Calculated results with some random noise added

- monoclinic HfO2 in P21/c, Ti on Hf's site next to Zr on Hf's site: approximate hybrid DFT (HSE06) pairing energy for Ti_{Hf}^× + Zr_{Hf}^× → (Ti_{Hf}–Zr_{Hf})^× (positive means attraction) 0.31 eV
- gallium nitride (GaN), magnesium-manganese pair (Mg_{Ga}–Mn_{Ga}): approximate hybrid DFT (HSE06) pairing energy for Mg_{Ga}′ + Mn_{Ga}^× → (Mg_{Ga}–Mn_{Ga})′ (positive means attraction) 0.53 eV
- zinc-blende AlAs in F-43m, C on As's site next to C on As's site: approximate hybrid DFT (HSE06) pairing energy for Fermi level in the middle of the gap (positive means attraction) -0.94 eV
- Rh in Fm-3m, F migration by the interstitial mechanism, fcc: approximate DFT (r2SCAN) migration barrier in all three dimensions 1.15 eV
- 4H-silicon carbide, germanium-vacancy pair (Ge_{Si}–V_{C}): approximate hybrid DFT (HSE06) (−1/−2) level relative to the valence band maximum 2.86 eV
- alpha-quartz SiO2 in P3221, C on O's site next to Hf on Si's site: approximate hybrid DFT (HSE06) (remark: C_O–Hf_Si(+4) can rearrange into a lower defect; C_O–Hf_Si(+4) has rearranged away from the named sites; C_O–Hf_Si(+4) may not be converged; C_O–Hf_Si(+3) has rearranged away from the named sites; C_O–Hf_Si(+3) may not be converged; the host may rearrange around C_O–Hf_Si(+3); the host may rearrange around C_O–Hf_Si(+4)) (+4/+3) level relative to the valence band maximum -0.1 eV
- Au in Fm-3m, Ag migration by the vacancy mechanism, fcc, on Au's site, paired with a vacancy of Au: approximate DFT (r2SCAN) migration barrier in all three dimensions 0.5 eV
- zinc-blende InP in F-43m, S on P's site next to Sn on In's site: approximate hybrid DFT (HSE06) pairing energy for S_{P}^• + Sn_{In}^• + 2 e⁻ → (S_{P}–Sn_{In})^× (positive means attraction) 0.27 eV
- h-boron nitride, carbon-magnesium pair (C_{B}–Mg_{B}): approximate hybrid DFT (HSE06) (+1/0) level relative to the valence band maximum 1.17 eV
- cubic scandia in No. 206, nitrogen-silicon pair (N_{O}–Si_{Sc}): approximate hybrid DFT (HSE06) (+1/0) level relative to the valence band maximum 1.81 eV
- diamond-cubic Ge in Fd-3m, P on Ge's site next to Si on Ge's site: approximate hybrid DFT (HSE06) pairing energy for neutral pair from neutral constituents (positive means attraction) -0.19 eV
- β-gallium(III) oxide, silicon interstitial migration, net charge +4: approximate hybrid DFT (HSE06) (remark: In r2SCAN a form with the displaced host atom further from the guest, or the host further rearranged, lies up to 0.2 eV below the lowest compact form) migration energy (Em) parallel to [0 0 1] 1.35 eV
- orthorhombic nickel monosilicide, boron interstitial migration: approximate DFT (r2SCAN) migration energy (Em) parallel to [1 0 0] 0.83 eV
- alpha-aluminum oxide in No. 167, lanthanum-oxygen pair (La_{Al}–O_{i}): approximate hybrid DFT (HSE06) (+1/0) level relative to the valence band maximum 1.41 eV
- zinc-blende Si0.5Ge0.5, arsenic-antimony pair (As_{Si}–Sb_{Si}), chemically ordered alloy: approximate hybrid DFT (HSE06) (+2/+1) level relative to the valence band maximum 0.96 eV
- ordered ferroelectric Hf0.5Zr0.5O2, germanium interstitial migration, net charge 0: approximate DFT (r2SCAN) migration energy (Em) parallel to [0 0 1] 1.13 eV
- monoclinic zirconium dioxide, nitrogen-niobium pair (N_{O}–Nb_{Zr}): approximate hybrid DFT (HSE06) (−1/−2) level relative to the valence band maximum 5.14 eV
- ordered zinc-blende In0.5Ga0.5As, bromine interstitial migration, singly positive: approximate hybrid DFT (HSE06) Em in the (0 0 1) plane 1.2 eV
- InGaZnO4 in P2/m, Sn on In's site next to a vacancy of Ga, an ordered alloy: approximate hybrid DFT (HSE06) (remark: Sn_In–v_Ga(+2) can rearrange into a lower defect; the host may rearrange around Sn_In–v_Ga(+2); the host may rearrange around v_Ga(0); v_Ga can rearrange into a lower defect) pairing energy for Sn_{In}^• + V_{Ga}^× + h⁺ → (Sn_{In}–V_{Ga})^•• (positive means attraction) 0.29 eV
- cubic diamond (carbon), magnesium-sulfur pair (Mg_{C}–S_{C}): approximate hybrid DFT (HSE06) pairing energy for neutral pair from neutral constituents (positive means attraction) 7.26 eV
- TiO2 in P42/mnm, Cr migration by the interstitial mechanism, rutile, charge +3, unpaired electrons: 3: approximate hybrid DFT (HSE06) (remark: By the program's test, r2SCAN's top is a crossing of two electronic states, and not a smooth saddle) migration energy (Em) parallel to [0 0 1] 1.54 eV
- tetragonal tin monoxide, germanium interstitial migration, net charge 0: approximate DFT (r2SCAN) Em in the (0 0 1) plane 0.74 eV
- aluminum nitride (AlN), scandium-vacancy pair (Sc_{Al}–V_{N}): approximate hybrid DFT (HSE06) pairing energy for Sc_{Al}^× + V_{N}^× → (Sc_{Al}–V_{N})^× (positive means attraction) 1.17 eV
- rhombohedral perovskite LAO, silicon-strontium pair (Si_{Al}–Sr_{La}): approximate hybrid DFT (HSE06) pairing energy for Si_{Al}^• + Sr_{La}^× → (Si_{Al}–Sr_{La})^• (positive means attraction) -0.22 eV